We used a machine-learned model to estimate what the named method would give for every value below; these are not calculations or measurements. Some random noise has been added.

In the case of the (Li_C–v_C) defect complex in carbon (Fd-3m), the Eb for neutral pair from neutral constituents (positive = bound) from surrogate HSE06 is 5.75 eV.
Within the surrogate HSE06 approximation, the binding energy (positive if they attract) (between neutral defects) for the As_Sn–Wᵢ center in cassiterite (tin dioxide) takes the value 1.7 eV.
The short answer is that the surrogate HSE06 binding energy (positive if they attract) (between neutral defects) for a defect pair of a hafnium atom occupying a zinc lattice site and a vacant sulfur site in cubic zinc sulfide is 1.9 eV.
The value we adopt for the surrogate HSE06 pair binding energy (isolated defects minus complex) for neutral pair from neutral constituents of a molybdenum-for-lanthanum substitution adjacent to a gold-for-lanthanum substitution (Mo$_\text{La}$–Au$_\text{La}$) in A-La$_{2}$O$_{3}$ is about 1.76 eV.
As for a cobalt–bismuth defect pair ($\mathrm{Co_{i}}$–$\mathrm{Bi_{Ga}}$) in GaInO$_4$Zn (P2/m, monoclinic, an ordered alloy), the pairing energy (energy cost of separating the pair) for neutral pair from neutral constituents with surrogate HSE06 comes out at 0.5 eV.
The surrogate HSE06 value of the Eb for neutral defects (positive if bound) for a substitutional Zr impurity at the Si site neighboring a Ni interstitial (Zr_Si–Niᵢ) in 3C-silicon carbide is about 0.2 eV.
For Cr on Si's site next to Fe on Si's site in Si2N2O (Cmc21), the Eb (positive = bound) for neutral pair from neutral constituents at the surrogate HSE06 level of theory is about 1.9 eV.
This section concerns Te_{O}–Pt_{i} in sinoite (Si2N2O), whose pairing energy for neutral defects (positive if bound) in surrogate HSE06 is 0.5 eV.
The entry for Pd on Ga's site next to Zn on Ga's site in zinc-blende GaP (F-43m) records the surrogate HSE06 binding energy (positive if bound) for neutral defects as 0.33 eV.
The surrogate HSE06 prediction for the pair binding energy (energy released on pairing) for neutral pair from neutral constituents of the sodium–carbon complex (Na_i–C_i) in quartz-type germania is 3.1 eV.
Checked the surrogate HSE06 defect binding energy (pair and separate parts all uncharged, positive means bound) for the nearest-neighbour configuration of Ge at a site normally held by Mo and H occupying one S site in ML molybdenum disulfide and got 1.6 eV.
The entry for a pair made of P on the S site and interstitial H in molybdenite (MoS2) (P63/mmc, No. 194) records the surrogate HSE06 Eb for neutral pair from neutral constituents (positive if bound) as 2.35 eV.
Surrogate HSE06 pairing energy (neutral defects, energy cost of separating the pair) for the Mg_{La}-C_{La} complex in hexagonal lanthana (P-3m1): 1.87 eV.
The table lists the surrogate HSE06 binding energy E_b (neutral defects, positive = bound) for the S–Ni complex (S_O–Ni_i) in HfSiO4 (I4_1/amd) as about 0.5 eV.
For Ni on Hf's site next to interstitial Cu in HfSiO4 (I41/amd), the binding energy (positive if they attract) (between neutral defects) expected from surrogate HSE06 is 7.0 eV.
The table lists the surrogate HSE06 complex binding energy for neutral defects (positive means attraction) for a nearest-neighbor Pt_Cu–Bᵢ pair in cuprite (Cu₂O) as about 1.7 eV.
